Learned estimates of DFT results for materials that may not exist.

| Compound | Symmetry | Functional | Remark | Result |
|---|---|---|---|---|
| β-Al0.5Ga1.5O3/β-In0.5Ga1.5O3 on a (001) β-Ga2O3 substrate | - | an ML model of a dielectric-dependent hybrid with spin–orbit coupling | this method failed a lab check | ΔEv (β-Al0.5Ga1.5O3 relative to β-In0.5Ga1.5O3) -0.10 eV |
| GdTi2InO7 | Fd-3m | ML-r2SCAN+U | - | estimated bandgap energy 3.20 eV |